Formula  Space group  Functional  Result
VZnBi6  P4/mmm  ML-r2SCAN meta-GGA  reflectivity for light of wavelength 450 nm 66 %
Cs2Na2SnPbF12  P-1  ML-r2SCAN meta-GGA  electron effective mass m$_e$* along the c direction 1.3 m_0
ThMg2P4SO17  I41/acd  ML-r2SCAN shifted to the HSE06 gap  absorption threshold for vertical transitions at α = 10 μm⁻¹ 7.5 eV
Sr$_2$GeB$_2$O$_7$  P$\bar{4}$2$_1$m  ML-r2SCAN meta-GGA  magnitude of the hydrostatic piezoelectric strain constant 0.0 pC/N